Learned estimates of DFT results

a-Pb47In23S30 by ML-r²SCAN+rVV10 (remark: a learned potential made the glass) -> E_form -0.31 eV per atom
K4WO5 (P-1) by ML-r2SCAN meta-GGA -> estimated band gap E_g 3.74 eV
MgZnP4 (C2) by ML-HSEsol (remark: without LO-TO splitting) -> highest optical phonon frequency at Γ 489 cm^-1
ZrGa on Cd2SeTe(110) by ML-r2SCAN meta-GGA -> interface energy per unit area 0.14 J/m²
Sc5Si3 on Si(111), with interfacial Mo by ML-r2SCAN meta-GGA -> interface energy per unit area 0.55 J/m²
Mg6AlSn (P4/mmm) by ML-r2SCAN meta-GGA -> E_f -0.05 eV per atom
Nb3Co2Cu9 (Immm) by ML-r²SCAN, from the Fermi surface -> average plasma frequency ω_p 2.83 eV
K3NaGa4O8 (P21/c) by ML-r2SCAN meta-GGA -> CBM effective mass 0.40 m_e
CeO2 (Fm-3m), C on the O site, in the growth that favours it most by ML-r²SCAN with HSE06 band edges (remark: further charges may be stable) -> defect formation energy E^f for a mid-gap Fermi level 4.70 eV
CdSeO4 (P-1) by ML-r²SCANh -> estimated band gap E_g 3.90 eV
PdAl3Mg4 (110) surface (P4/mmm) by ML-GGA-PBEsol -> work function Φ 3.90 eV
a-As60Te40 (at.%) by ML-r²SCAN+rVV10 (remark: a learned potential made the glass) -> gravimetric density 5.25 g/cc
HfB2(11-20) contact to InGaO3(10-12) by ML-r²SCAN+rVV10 with HSE06 band edges (remark: this method failed a lab check) -> electron Schottky barrier -0.14 eV
NbH2 on Si(001), with interfacial Pt by ML-r²SCAN with HSE06 band edges (remark: this method failed a lab check) -> electron Schottky barrier 0.50 eV
P4/nmm Ba2OTe(001) on R-3c Ga2O3(01-12) by ML-r²SCAN+rVV10 with HSE06 band edges -> valence band offset E_v(Ba2OTe) − E_v(Ga2O3) 2.38 eV
Sr2CeNpO6 (P21/c), temperature: 300 by ML-r2SCAN meta-GGA -> κ_L (avg., isotopically pure, 300 K, r2SCAN-BTE) 2.63 W/m·K
a-La67Al6Sb21Se6 by ML-r²SCAN+rVV10 (remark: a learned potential made the glass) -> E_form -0.80 eV per atom
InSe(0001) (P-6m2)/ZnSe(111)A heterostructure by ML-r²SCAN+rVV10 with HSE06 band edges -> valence band offset E_v(InSe) − E_v(ZnSe) -0.65 eV
Ti2Ba9Bi (P4/mmm) by ML-r2SCAN meta-GGA -> Drude plasma energy ħΩ_p 1.26 eV
junction between β-LuInxGa1−xO3 (x = 0.25) and β-(AlxIn1−x)2O3 (x = 0.75), pseudomorphic on β-In0.5Ga1.5O3(010) by an ML model of a dielectric-dependent hybrid + spin-orbit coupling (remark: this method failed a lab check) -> conduction band offset E_c(β-Al1.5In0.5O3) − E_c(β-LuIn0.25Ga0.75O3) 0.26 eV
Cs2Hg2ZnTe4 (Ibam) by ML-r²SCAN+rVV10 -> κ_L (avg., isotopically pure, 300 K, r2SCAN-BTE) 0.36 W/m·K
CaGa2SnO6 (R3), at 300 K by ML-r2SCAN meta-GGA -> isotopically pure lattice thermal conductivity 5.9 W/m·K
Y2NpS3 (I4/mmm) by ML-r2SCAN meta-GGA -> shear modulus μ 47.9 GPa
VCoSn4 (I422) by ML-r2SCAN meta-GGA -> Drude plasma energy ħΩ_p 2.29 eV
CsMg(NO2)3 (R3) by ML-r2SCAN meta-GGA -> static ε_r 5.32
Zn (Fm-3m), dilute Rh solute by ML-r2SCAN meta-GGA -> E_sol relative to the pure solute element -1.14 eV
P42/mnm TaO2(110) on Fm-3m CdF2(111), fit 3 by ML-r²SCAN+rVV10 with HSE06 band edges (remark: this method failed a lab check) -> electron Schottky barrier 0.01 eV
KGa16HgSe16F19 (Pm) by ML-r2SCAN meta-GGA -> CBM effective mass 0.37 m_e
Mo(110)–Ta3N5(011) interface by ML-r²SCAN+rVV10 (remark: this method failed a lab check) -> interface separation energy 2.65 J/m²
Al4GeO8 (001) surface (P-4m2) by ML-r2SCAN meta-GGA -> specific surface energy 1.50 J/m²
CdSnAsP (I212121), Sb on Sn's site by ML-HSE06 hybrid DFT (remark: further charges may be stable) -> (0/+) donor level above the valence band 0.75 eV
W (Pm-3n), isolated Cu solute atom by ML-r2SCAN meta-GGA -> E_sol relative to the pure solute element 1.23 eV